Values estimated by a neural network for materials that may not exist.

Calculations on the (10-13) surface of Hf2S (P63/mmc) with ML-r2SCAN+rVV10 yield a work function of 4.00 eV.
With ML-DFT-r2SCAN, we obtain for the (100) facet of YRh4Ag (F-43m) a work function of 4.43 eV.
Calculations on the tetragonal HfO2(001)/hexagonal YInO3(10-10) heterointerface with ML-r2SCAN+rVV10 with HSE06 band edges yield a valence offset (film less substrate) of -0.60 eV.
Calculations on Yb vacancy in Yb2Cu2O5 (Pna21) (in the growth that favours it most) with ML-r2SCAN with HSE06 band edges (remark: further charges may be stable) yield a formation energy with Fermi level in mid gap of 2.33 eV.
With ML-r2SCAN+rVV10 with HSE06 band edges, we obtain for the cubic Pt(111)/cubic SiGe(110) contact (remark: this method failed a lab check) an electron barrier of 0.76 eV.
Calculations on Sr2BN2I (P21/m) (temperature: 300) with ML-DFT-r2SCAN yield a mean lattice thermal conductivity with one isotope of each element at 300 K by the Boltzmann equation in r2SCAN of 1.61 W/(m K).
With ML-DFT-r2SCAN, we obtain for Ce3(PO4)4 (P3221) (temperature: 300 K) an isotopically pure lattice thermal conductivity of 1.52 W/(m K).
Calculations on a neutral Ag monovacancy in Ag2SnSeS2 (Cmc21) (under silver-rich conditions) with ML-r2SCAN+rVV10 yield a defect formation energy of 0.68 eV.